crystal & space group & method & lowest plasmon [eV] \\
\hline
Ga$_{2}$BiAs & #166 & ML-r2SCAN+rVV10 & 15.4 \\
Sc$_{6}$As$_{3}$C$_{2}$Se & #12 & ML-r2SCAN meta-GGA & 16.9 \\
Y$_{2}$Al$_{2}$SiGe & #6 & ML-r2SCAN meta-GGA & 15.2 \\
YLi$_{6}$Zn & #38 & ML-r2SCAN meta-GGA & 9.7 \\
Lu$_{3}$Te$_{4}$ & #65 & ML-r2SCAN+rVV10 & 0.6 \\
DyPtGa$_{6}$ & #190 & ML-r2SCAN meta-GGA & 14.5 \\
MgSc$_{7}$Sn$_{2}$Rh$_{3}$ & #99 & ML-r2SCAN meta-GGA & 13.1 \\
CeZn$_{2}$In$_{4}$Ir$_{2}$Pt$_{2}$ & #65 & ML-r2SCAN meta-GGA & 12.8 \\
La$_{2}$TaNbN$_{5}$ & #36 & ML-r2SCAN meta-GGA & 7.8 \\
SrRh2Ga & P4/mmm & ML-r2SCAN meta-GGA & 12.0 \\
Pt6WV & P4/mmm & ML-r2SCAN meta-GGA & 17.4 \\
Ga$_{4}$CoWSe$_{2}$ & #47 & ML-r2SCAN meta-GGA & 18.1 \\
SrIrBr$_{2}$ & #63 & ML-r2SCAN meta-GGA & 2.3 \\
ScGa2Co4PtRh8 & P1 & ML-r2SCAN meta-GGA & 16.5 \\
Zr6Mn7 & R-3m & ML-r2SCAN meta-GGA & 14.8 \\
PtAl$_{4}$Ge & #141 & ML-r2SCAN meta-GGA & 16.9 \\
Hf$_{3}$TiSn$_{2}$C$_{2}$ & #166 & ML-r2SCAN meta-GGA & 17.5 \\
ZrAg$_{3}$Si & #83 & ML-r2SCAN meta-GGA & 12.5 \\
Hg3TeSe2 & Cc & ML-r2SCAN meta-GGA & 11.2 \\
La$_{2}$Cu$_{5}$Si$_{3}$ & #72 & ML-r2SCAN meta-GGA & 14.1 \\
Cu$_{6}$Fe$_{2}$Ru & #71 & ML-r2SCAN meta-GGA & 12.0 \\
MgTa$_{12}$TiGaCo$_{14}$Ni & #216 & ML-r2SCAN meta-GGA & 19.6 \\
SrMg$_{6}$Ag$_{4}$Sn$_{6}$ & #123 & ML-r2SCAN meta-GGA & 11.6 \\
Gd$_{3}$Ag$_{3}$IrPt$_{2}$ & #189 & ML-r2SCAN meta-GGA & 11.8 \\
Sc$_{2}$InAl$_{2}$ & #127 & ML-r2SCAN meta-GGA & 13.9 \\
Sc$_{3}$CoGa$_{5}$ & #189 & ML-r2SCAN meta-GGA & 14.9 \\
Sr2LaAg9 & R-3m & ML-r2SCAN meta-GGA & 8.0 \\
Ca$_{3}$AuSn$_{2}$ & #123 & ML-r2SCAN meta-GGA & 11.8 \\
Y$_{2}$Al$_{3}$Si & #148 & ML-r2SCAN meta-GGA & 14.6 \\
CuPd2S2 & Imm2 & ML-r2SCAN meta-GGA & 16.2 \\
Zn24SiRh2Pb2 & R3m & ML-r2SCAN meta-GGA & 12.8 \\
LaY$_{3}$Ga$_{4}$ & #123 & ML-r2SCAN meta-GGA & 13.1 \\